# Neural-network predictions (not simulated directly)

ML-DFT-r2SCAN gives an amorphous SiO<sub>2</sub>–HfO<sub>2</sub> dielectric stack incorporating a layer of B–Sn–O with cation fractions of 75% B and 25% Sn (remark: a learned potential made the glass; this method failed a lab check; the HfO2 is largely crystalline) a threshold voltage shift of -0.13 V. ML-DFT-r2SCAN gives La3RuZn (space group P-1) a plasma frequency ω<sub>p</sub> of 2.3 eV. ML-r2SCAN+rVV10 predicts that a Ca<sub>2</sub>SnO<sub>4</sub>(010) (Pbam)/FeF<sub>2</sub>(101) (P4<sub>2</sub>/mnm) stack, coincidence cell 2 (remark: this method failed a lab check) has an interface separation energy of 1.5 J m-2. ML-DFT-r2SCAN gives the YPd<sub>3</sub>Zr<sub>3</sub>(20-1) surface (space group No. 12) a WF of 3.5 eV.